Estimates from a network trained on simulations for materials that may not exist (not calculations)

formula	space group	system	method	remark	result
bilayer AsRuSe4	-	-	ML-r2SCAN+rVV10	this method failed a lab check	work of separation 0.366 J/m²
VAu₂RbO₄	#40	-	ML-r2SCAN	-	electron effective mass 2.67 m_e
amorphous AlO₀.₉₄₇N₀.₃₆₈	-	-	ML-r2SCAN+rVV10	a learned potential made the glass	density 3.11 g/cm³
W₃Ta₄	#139	-	ML-r2SCAN	-	shear modulus 76 GPa
CuLaPBr	#166	-	ML-r2SCAN+rVV10	-	hole mass 2.41 m_e
PuRhAcO₆	#149	-	ML-r2SCAN+U	-	formation energy -2.56 eV/atom
RhGa₂Na₃O₆(100)	#12	-	ML-r2SCAN+rVV10	-	ionization potential 3.55 eV
As₂SeS₂	#14	F substitutional on Se	ML-r2SCAN+rVV10 with HSE06 band edges	further charges may be stable	transition level above valence band (+1/0) 1.08 eV
amorphous Ta45Si43Y12 oxynitride with 22% N	-	-	ML-r2SCAN	a learned potential made the glass	predicted gap with tail states 2.82 eV
Zr(0001)/single-layer SnS₂	-	-	ML-r2SCAN+rVV10 with HSE06 band edges	this method failed a lab check	electron barrier 1.10 eV
amorphous Si65Mg35 oxynitride with 65% N	-	-	ML-r2SCAN+rVV10	a learned potential made the glass	formation energy -1.75 eV/atom
double perovskite WMgCa₂O₆	-	H interstitial	ML-HSE06	further charges may be stable	transition level above valence band (+1/0) 4.02 eV
PtZnAl2	Cmcm	(130) surface	ML-r2SCAN	-	work function 4.37 eV
C14H14BrNO4	P21	-	ML-HSE06	-	predicted band gap 4.12 eV
Ni₃Fe₂La	#191	-	ML-r2SCAN	-	plasma frequency 3.92 eV
RbCdScCl6	P-31c	-	ML-r2SCAN+rVV10	-	hole mass 10.7 m_e
AgSbO₃/Sr₀.₅Pb₀.₅Zr₀.₂₅Sn₀.₇₅O₃ heterojunction on a (001) KTa₀.₇₅Nb₀.₂₅O₃ substrate	-	-	an ML model of a dielectric-dependent hybrid+SOC	this method failed a lab check	hole barrier from the first layer into the second -0.03 eV
β-Al₀.₇₅In₀.₅Ga₀.₇₅O₃/β-Al₀.₂₅Ga₁.₇₅O₃ heterojunction on a (010) β-Al₀.₇₅Ga₁.₂₅O₃ substrate	-	-	an ML model of a dielectric-dependent hybrid+SOC	this method failed a lab check	electron barrier from the first layer into the second 0.38 eV
Np2H4S	R-3m	-	ML-r2SCAN+rVV10	-	formation energy -1.02 eV/atom
In17Ga17Se6S6	P-4m2	-	ML-r2SCAN	-	shear modulus 22.9 GPa
RuBaF₆	#148	Ru antisite on the Ba site, at the defect's most favorable μ limit	ML-r2SCAN with HSE06 band edges	further charges may be stable	formation energy with Fermi level in mid gap 2.21 eV
amorphous 59Sc₂O₃–41Nb₂O₅ (mol%)	-	-	ML-r2SCAN+rVV10	a learned potential made the glass	formation energy -3.37 eV/atom
K₂GeI₆O₁₈	#148	T/K = 300	ML-r2SCAN	-	isotopically pure lattice thermal conductivity 1.53 W/(m K)
interface between Al₃Mg and a-SiO₂	-	-	ML-r2SCAN	a learned potential made the glass	unrelaxed work of separation 1.15 J/m²